Surrogate-model predictions for materials that may not exist (not calculations):

ML-r2SCAN with hybrid band edges predicts that amorphous Ti0.9Dy0.1O1.95 on InGaP2 (remark: a learned potential made the glass; this method failed a lab check; 4f levels left out) has an electron barrier of 0.66 eV.
ML-DFT (r2SCAN) gives Pd2Zr2Sn (P4/mbm, tetragonal) a bulk modulus of 140 GPa.
ML-r2SCAN+rVV10 gives As(0001)/ML PtTe2 a unrelaxed work of separation of 0.30 J/m².
ML-DFT (r2SCAN) gives Ga2HgSe2S2 (C2, monoclinic) an electronic permittivity by r2SCAN of 6.83.
ML-r2SCAN+rVV10 predicts that the BeZn3Se4 (102) surface (I-42m, tetragonal) has an ionization energy of 6.06 eV.
ML-r2SCAN+rVV10 gives a bilayer of Ta2PtS7 (remark: this method failed a lab check) a work of separation of 0.319 J/m².
ML-DFT (r2SCAN) predicts that tin(II) metaphosphate (Cc, monoclinic) has a shear modulus of 21.0 GPa.
ML-r2SCAN+rVV10 predicts that the (112) surface of NiZn6 (C2/c) has a work function of 4.51 eV.
ML-DFT (r2SCAN) predicts that Pt3PdNi2Co16 (P1, triclinic) has a bulk modulus of 214 GPa.
ML-r2SCAN with HSE06 band edges gives Zn vacancy in Ba3ZnSb2O9 (P63/mmc) (in the growth that favours it most) (remark: further charges may be stable) a formation energy with Fermi level in mid gap of 1.71 eV.
ML-r2SCAN+U predicts that the carbon dioxide (001) surface (P4_2/mnm, tetragonal) has an ionization energy of 9.01 eV.
ML-DFT (r2SCAN) gives Ru3Ni5Sc (Pnma, orthorhombic) an estimated band gap of 0.00 eV.
ML-DFT (r2SCAN) predicts that amorphous Si55Mn45 oxide (remark: a learned potential made the glass) has a formation energy of -2.39 eV/atom.
ML-r2SCAN with HSE06 band edges gives a N dopant on a S site in IrSiS (P2_1/c, monoclinic) (remark: further charges may be stable) a transition level above valence band (0/-1) of 0.29 eV.
ML-DFT (r2SCAN) predicts that BPbZn (P2_13, cubic) has a formation energy of 0.24 eV/atom.
ML-DFT (r2SCAN) predicts that V6Ca2Ba8O25 (P2_1/c, monoclinic) has a bulk modulus of 67 GPa.